Q: What does ML-r2SCAN+rVV10 give for amorphous Ge58Al42 oxynitride with 48% N (remark: a learned potential made the glass)?
A: The mean cation coordination number is 4.33.

Q: What does ML-r2SCAN+rVV10 give for melt-quenched amorphous SiHfOxNy (Si:Hf = 84:16, O:N = 95:5) (remark: a learned potential made the glass)?
A: The mean cation coordination number is 4.21.

Task: estimate the ML-r2SCAN+rVV10 result for melt-quenched amorphous Y0.68Si0.21Al0.11O1.605 (remark: a learned potential made the glass).
Answer: mean cation coordination number 5.73

Task: estimate the ML-r2SCAN+rVV10 result for melt-quenched amorphous ZnSiOxNy (Zn:Si = 58:42, O:N = 40:60) (remark: a learned potential made the glass).
Answer: mean cation coordination number 4.11

Q: What does ML-r2SCAN+rVV10 give for amorphous Fe87Ba10Y3 oxynitride with 52% N (remark: a learned potential made the glass)?
A: The mean cation coordination number is 4.90.

Task: estimate the ML-r2SCAN+rVV10 result for amorphous Se81Nb19 oxide (remark: a learned potential made the glass).
Answer: mean cation coordination number 4.41

Task: estimate the ML-r2SCAN+rVV10 result for melt-quenched amorphous In0.61Sn0.28Si0.11O1.695 (remark: a learned potential made the glass).
Answer: mean cation coordination number 5.54

Task: estimate the ML-r2SCAN+rVV10 result for amorphous Ga63Ti16Zn13In8 oxide (remark: a learned potential made the glass).
Answer: mean cation coordination number 4.75

Q: What does ML-r2SCAN+rVV10 give for melt-quenched amorphous Pb0.83Ga0.17O1.085 (remark: a learned potential made the glass)?
A: The mean cation coordination number is 4.22.

Q: What does ML-r2SCAN+rVV10 give for melt-quenched amorphous AlLuOxNy (Al:Lu = 67:33, O:N = 88:12) (remark: a learned potential made the glass)?
A: The mean cation coordination number is 4.89.

Q: What does ML-r2SCAN+rVV10 give for melt-quenched amorphous AlSiBOxNy (Al:Si:B = 77:12:11, O:N = 45:55) (remark: a learned potential made the glass)?
A: The mean cation coordination number is 4.08.

Task: estimate the ML-r2SCAN+rVV10 result for melt-quenched amorphous Ta0.68Hf0.16Lu0.16O2.26 (remark: a learned potential made the glass).
Answer: mean cation coordination number 5.94